Estimated by a model fitted to DFT

estimated r²SCAN+rVV10 gives Ta5B6 (010) grown on PdSi (101) a work of separation of 3.8 J/m^2.
estimated r²SCAN+rVV10 gives P63/mmc Zr(10-11) on P213 RhSi(111) a work of separation of 4.62 J/m^2.
estimated r²SCAN+rVV10 gives Ti6Ge5 (011) grown on BaMg2Bi2 (10-11) (remark: this method failed a lab check: work of separation) a work of separation of 1.31 J/m^2.
estimated r²SCAN+rVV10 predicts that Mo3Ga (110) grown on RuAs2 (010) (remark: this method failed a lab check: work of separation) has a work of separation of 3.23 J/m^2.